Machine-learning estimates, not calculations

1. hexagonal SrPd5(0001)/orthorhombic KAs(001): ML-r²SCAN+rVV10 (remark: this method failed a lab check: work of separation) work of interfacial separation 1.5 J m-2
2. R-3m Bi(0001) on P63mc CdSe(0001)A: ML-r²SCAN+rVV10 (remark: this method failed a lab check: work of separation) work of interfacial separation 0.4 J m-2
3. cubic TiC(100)/wurtz-kesterite Ag2ZnSiS4(010): ML-r²SCAN+rVV10 (remark: this method failed a lab check: work of separation) work of interfacial separation 0.9 J m-2
4. hexagonal MgB2(10-11)/anti-ThCr2Si2-type Gd2BiO2(103): ML-r²SCAN+rVV10 work of interfacial separation 1.7 J m-2
5. L12 HfIr3(111)/orthorhombic RuGa2(010): ML-r²SCAN+rVV10 (remark: this method failed a lab check: work of separation) work of interfacial separation 4.1 J m-2
6. rhombohedral KPrS2(0001)/cubic Ge(111): ML-r²SCAN+rVV10 work of interfacial separation 0.4 J m-2
7. Au(111) on CaTiO3(100) (orthorhombic perovskite structure): ML-r²SCAN+rVV10 (remark: this method failed a lab check: a work of adhesion's change between two substrates) work of separation (WoS) 0.6 J m-2
8. tetragonal HgI2(001)/tetragonal SnO2(100): ML-r²SCAN+rVV10 work of interfacial separation 0.2 J m-2
9. cubic TiNiSn(110)/rhombohedral SrZrN2(10-14): ML-r²SCAN+rVV10 work of interfacial separation 1.6 J m-2
10. AlB2-type YbSi2(11-20)/cubic Rb2TeCl6(100): ML-r²SCAN+rVV10 (remark: this method failed a lab check: work of separation) work of interfacial separation 0.3 J m-2
11. Pm-3m YB6(110) on Pnma Cr3C2(100): ML-r²SCAN+rVV10 work of interfacial separation 4 J m-2
12. Fm-3m LaBi(100) on R-3m BaSiF6(11-20): ML-r²SCAN+rVV10 (remark: this method failed a lab check: work of separation) work of interfacial separation 0.4 J m-2
13. hexagonal Co(10-10)/trigonal Ta2C(01-11): ML-r²SCAN+rVV10 work of interfacial separation 4 J m-2
14. tetragonal WSi2(110)/hexagonal Cr2AlC(0001): ML-r²SCAN+rVV10 work of interfacial separation 5.3 J m-2
15. trigonal Mg4Ta2O9(0001)/trigonal CaI2(0001): ML-r²SCAN+rVV10 work of interfacial separation 0.3 J m-2
16. PbFCl-type LaSF(101)/cubic GaP(110): ML-r²SCAN+rVV10 work of interfacial separation 0.8 J m-2